{"formula": "C16H28N2O4", "sg": "P-1", "xc": "ML-r2SCAN+rVV10, without spin-orbit coupling, over all directions", "conduction-band effective mass [m_0]": 6.4}
{"formula": "C11H9ClN2O2", "sg": "P-1", "xc": "ML-r2SCAN+rVV10", "conduction-band effective mass [m_0]": 6.8}
{"formula": "KMnHP3O10", "sg": "C2/c", "xc": "ML-r2SCAN+U", "conduction-band effective mass [m_0]": 1.89}
{"formula": "CuFeRh2O5", "sg": "Cmcm", "xc": "ML-r2SCAN+U", "conduction-band effective mass [m_0]": 7.5}
{"formula": "FrBiCdBr6", "sg": "P312", "xc": "ML-r2SCAN+rVV10", "conduction-band effective mass [m_0]": 1.15}
{"formula": "BaCaMn2O6", "sg": "P6_3/mmc", "xc": "ML-r2SCAN+U", "conduction-band effective mass [m_0]": 2.48}
{"formula": "Li2GaAlO4", "sg": "Pmn2_1", "xc": "ML-r²SCAN", "conduction-band effective mass [m_0]": 0.45}
{"formula": "LiYS2", "sg": "R-3m", "xc": "ML-r²SCAN", "conduction-band effective mass [m_0]": 0.51}
{"formula": "C11H17ClO2", "sg": "P2_1", "xc": "ML-r2SCAN+rVV10", "conduction-band effective mass [m_0]": 6.6}
{"formula": "C7H6CuIN4", "sg": "P-1", "xc": "ML-r2SCAN+rVV10", "conduction-band effective mass [m_0]": 5.9}
{"formula": "Ti3MnO8", "sg": "P-4m2", "xc": "ML-r²SCAN", "conduction-band effective mass [m_0]": 1.23}
{"formula": "C6H8P2O2", "sg": "P-1", "xc": "ML-r2SCAN+rVV10", "conduction-band effective mass [m_0]": 2.73}
{"formula": "SnV2Br6", "sg": "C2/m", "xc": "ML-r2SCAN+rVV10", "conduction-band effective mass [m_0]": 1.16}
{"formula": "Bi5TiNbMoO15", "sg": "C2", "xc": "ML-r²SCAN", "conduction-band effective mass [m_0]": 1.93}
{"formula": "Y2W3O12", "sg": "Cmm2", "xc": "ML-r²SCAN", "conduction-band effective mass [m_0]": 1.98}
{"formula": "KOsH2Cl8", "sg": "P-1", "xc": "ML-r2SCAN+rVV10", "conduction-band effective mass [m_0]": 11.4}
{"formula": "Sr3Sc2O5Br2", "sg": "I4/mmm", "xc": "ML-r²SCAN", "conduction-band effective mass [m_0]": 0.69}
{"formula": "Ba5Re3O15(NO3)", "sg": "P63cm", "xc": "ML-r²SCAN", "conduction-band effective mass [m_0]": 23.6}
{"formula": "Mn5Zn6Cr5Pb4O20", "sg": "Fdd2", "xc": "ML-r2SCAN+U", "conduction-band effective mass [m_0]": 0.67}
{"formula": "RbSc5Se8", "sg": "C2/m", "xc": "ML-r2SCAN+rVV10", "conduction-band effective mass [m_0]": 0.93}
{"formula": "SrIn2AsP", "sg": "P6_3mc", "xc": "ML-r2SCAN+rVV10", "conduction-band effective mass [m_0]": 0.087}
{"formula": "PtZnAl4As4", "sg": "I-4", "xc": "ML-r²SCAN", "conduction-band effective mass [m_0]": 0.42}
{"formula": "Ca5Sb2As", "sg": "Pnma", "xc": "ML-r2SCAN+rVV10", "conduction-band effective mass [m_0]": 0.74}
{"formula": "Ag6CdO4", "sg": "P4_2/nmc", "xc": "ML-r²SCAN", "conduction-band effective mass [m_0]": 0.66}
{"formula": "RaZn5O6", "sg": "C2/m", "xc": "ML-r²SCAN", "conduction-band effective mass [m_0]": 0.261}
{"formula": "CsFeWCl4O3", "sg": "C2", "xc": "ML-r2SCAN+U+rVV10", "conduction-band effective mass [m_0]": 16.7}
{"formula": "C14H14F6N2O6S2", "sg": "P-1", "xc": "ML-r2SCAN+rVV10", "conduction-band effective mass [m_0]": 6.6}
{"formula": "YSI", "sg": "Pnma", "xc": "ML-r2SCAN+rVV10", "conduction-band effective mass [m_0]": 1.03}
{"formula": "TlPtMoF6", "sg": "Imma", "xc": "ML-r2SCAN+U", "conduction-band effective mass [m_0]": 1.64}
{"formula": "Ba6MnSn4HgO18", "sg": "C2/m", "xc": "ML-r2SCAN+U", "conduction-band effective mass [m_0]": 2.23}
{"formula": "Nb3Se5Br7", "sg": "P2_1/m", "xc": "ML-r2SCAN+rVV10", "conduction-band effective mass [m_0]": 2.60}
{"formula": "P8H18N2NiSn2", "sg": "Pc", "xc": "ML-r2SCAN+rVV10", "conduction-band effective mass [m_0]": 1.38}